Estimated by a model fitted to DFT

Task: estimate the ML-predicted HSE06 result for a complex of Sn on the C site and a N interstitial in diamond (C) (remark: shallow levels aren't counted).
Answer: depth of the +1/0 level below the CBM 3.32 eV

Q: What does ML-predicted HSE06 give for the Ca_Hf-H_i pair in polar orthorhombic HfO2 (remark: shallow levels aren't counted)?
A: The depth of the +2/+1 level below the CBM is 5.58 eV.

Task: estimate the estimated HSE06 result for one C atom in place of a host Al atom next to the O_N substitutional defect in wurtzite AlN (remark: shallow levels aren't counted).
Answer: transition level below conduction band (-2/-4) 0.38 eV

Task: estimate the ML-estimated HSE06 result for the Mo_Si-Zn_Hf pair in hafnon, HfSiO4 (remark: shallow levels aren't counted).
Answer: depth of the +2/+1 level below the CBM 6.96 eV

Task: estimate the ML-HSE06 result for C substituting for P paired with an extra, interstitial F atom in zinc-blende GaP (remark: shallow levels aren't counted).
Answer: 0/-2 thermodynamic level below the CBM 1.13 eV

Task: estimate the surrogate HSE06 result for As substituting for O paired with one Ti atom in place of a host Ga atom at nearest-neighbour distance in InGaZnO4 (P2/m) (an ordered alloy) (remark: shallow levels aren't counted).
Answer: +2/+1 transition level relative to the CBM (downward) 1.47 eV

Task: estimate the ML-predicted HSE06 result for a single Ga atom replacing Sn and the Mg_Sn substitutional defect side by side in rutile SnO2 (remark: shallow levels aren't counted).
Answer: transition level below conduction band (+1/0) 2.49 eV

Q: What does ML-HSE06 give for a complex of the C_Zr substitutional defect and the V_O defect at nearest-neighbour separation in monoclinic ZrO2 (remark: shallow levels aren't counted)?
A: The CBM-referenced depth of ε(-1/-2) is 1.04 eV.

Q: What does ML-predicted HSE06 give for the Li_Y-Si_O complex in cubic Y2O3 (Ia-3) (remark: shallow levels aren't counted)?
A: The E_C − ε(-3/-4) is 0.73 eV.

Q: What does ML-HSE06 give for the Sn_Sc-Co_i pair in bixbyite Sc2O3 (remark: shallow levels aren't counted)?
A: The -1/-2 level below the conduction band minimum is 0.3 eV.

Task: estimate the estimated HSE06 result for the Ba_Si-Ge_Si pair in silicon (remark: shallow levels aren't counted).
Answer: transition level below conduction band (+2/+1) 0.96 eV

Task: estimate the ML-predicted HSE06 result for one O atom in an interstitial position and Fe substituting for Al side by side in α-Al2O3 (remark: shallow levels aren't counted).
Answer: CBM-referenced depth of ε(+2/+1) 7.6 eV

Task: estimate the estimated HSE06 result for the Ti_Cu substitutional defect in the first coordination shell of substitutional Si on the O site in cuprite Cu2O (remark: shallow levels aren't counted).
Answer: distance of the +1/0 level below the conduction band 0.22 eV

Task: estimate the surrogate HSE06 result for an Ag_Ga substitution paired with N substituting for As in zinc-blende GaAs (F-43m) (remark: shallow levels aren't counted).
Answer: energy of the 0/-1 transition below the conduction band bottom 1.19 eV

Q: What does estimated HSE06 give for the nearest-neighbour configuration of Sc at a site normally held by In and C on the O sublattice in c-In2O3 (remark: shallow levels aren't counted)?
A: The +4/+2 thermodynamic level below the CBM is 0.39 eV.

Q: What does ML-estimated HSE06 give for the first-neighbour pair formed by one As atom in place of a host In atom and Cr at an interstitial site in zinc-blende InP (F-43m) (remark: shallow levels aren't counted)?
A: The charge transition level (+2/+1) below the conduction band minimum is 0.76 eV.

Task: estimate the surrogate HSE06 result for Se on N's site next to interstitial H in Si2N2O (Cmc21) (remark: shallow levels aren't counted).
Answer: transition level below conduction band (0/-2) 0.66 eV

Q: What does surrogate HSE06 give for C on N's site next to interstitial N in wurtzite GaN (remark: shallow levels aren't counted)?
A: The energy of the +3/+2 transition below the conduction band bottom is 2.8 eV.

Q: What does surrogate HSE06 give for the nearest-neighbour pair of an interstitial Cr atom and Na occupying one Zn site in wurtzite ZnO (remark: shallow levels aren't counted)?
A: The +2/+1 thermodynamic level below the CBM is 1.43 eV.

Task: estimate the ML-predicted HSE06 result for F occupying one Te site directly beside the Li interstitial in ZnTe (F-43m) (remark: shallow levels aren't counted).
Answer: transition level below conduction band (+2/0) 1.09 eV

Task: estimate the ML-estimated HSE06 result for the P_Mg-Cu_i complex in MgO (Fm-3m) (remark: shallow levels aren't counted).
Answer: distance of the 0/-1 level below the conduction band 1.03 eV

Q: What does estimated HSE06 give for the nearest-neighbour configuration of Cu at an interstitial site and one Ca atom in place of a host W atom in 2H-WSe2 (P63/mmc) (remark: shallow levels aren't counted)?
A: The +1/0 thermodynamic level below the CBM is 1.39 eV.

Q: What does estimated HSE06 give for the nearest-neighbour configuration of Na on the B sublattice and the C-on-B substitution in h-BN (remark: shallow levels aren't counted)?
A: The transition level below conduction band (0/-1) is 3.63 eV.

Task: estimate the estimated HSE06 result for Ga on the As sublattice in the first coordination shell of the Se_As substitutional defect in zinc-blende AlAs (remark: shallow levels aren't counted).
Answer: charge transition level (+1/0) below the conduction band minimum 1.59 eV

Task: estimate the ML-HSE06 result for the Si_C-Sr_Si pair in 4H-SiC (P63mc) (remark: shallow levels aren't counted).
Answer: +2/0 level below the conduction band minimum 2.06 eV

Q: What does surrogate HSE06 give for a vacancy of Ge next to interstitial Na in quartz-type GeO2 (remark: shallow levels aren't counted)?
A: The charge transition level (0/-1) below the conduction band minimum is 2.85 eV.

Q: What does estimated HSE06 give for the Al_Hf-Sc_Zr complex in Hf0.5Zr0.5O2 in hafnia's polar orthorhombic form, with Hf and Zr in alternate (001) planes (remark: shallow levels aren't counted)?
A: The +1/0 level below the conduction band minimum is 5.05 eV.

Task: estimate the surrogate HSE06 result for the F-on-O substitution in the first coordination shell of one B atom in place of a host Sn atom in alpha-SnO (P4/nmm) (remark: shallow levels aren't counted).
Answer: distance of the +2/0 level below the conduction band 0.39 eV

Task: estimate the estimated HSE06 result for the Sc_Ce-Ta_Ce pair in fluorite CeO2 (remark: shallow levels aren't counted).
Answer: CBM-referenced depth of ε(0/-1) 0.19 eV

Task: estimate the estimated HSE06 result for a complex of Ba substituting for Si and a K atom at an interstitial site in alpha-quartz SiO2 (P3221) (remark: shallow levels aren't counted).
Answer: distance of the 0/-1 level below the conduction band 5.28 eV

Task: estimate the ML-estimated HSE06 result for Ga at an Al site beside substitutional B on the La sublattice in rhombohedral LaAlO3 (remark: shallow levels aren't counted).
Answer: +3/+2 transition level relative to the CBM (downward) 5.16 eV